ML estimates

Crystal & Symmetry & Functional & Remark & Result \\
\hline
ScIrOs$_2$(331) surface & Fm$\bar{3}$m, #225 & ML-DFT (PBEsol) & - & E$_{surf}$ 2.57 J/m^2 \\
amorphous Pd59Ga26La9Hf6 oxide & - & ML-r²SCAN with HSE06's shift & a learned potential made the glass; this method failed a lab check & predicted Tauc optical gap 3.36 eV \\